| Crystal | Space group | Case | Functional | Ionization energy [eV] |
|---|---|---|---|---|
| (010)-oriented Sr5YBiTe5 surface | C2/m | from the bulk band edges | ML-r²SCAN+rVV10 | 3.93 |
| (10-2)-oriented MgCo2(PO4)2 surface | P2_1/c | from the bulk band edges | ML-HSE06 hybrid DFT | 8.06 |